Surrogate-model predictions

Formula  System  Theory  Result
polar orthorhombic HfO2  tin at a hafnium site next to strontium on the hafnium site  ML-predicted HSE06  binding energy (positive if they attract) (Sn_Hf(0) + Sr_Hf(0) → Sn_Hf–Sr_Hf(0)) 0.42 eV
SiC  interstitial Cu atom carrying total charge +2, 3C  ML-estimated r2SCAN  migration energy 1.98 eV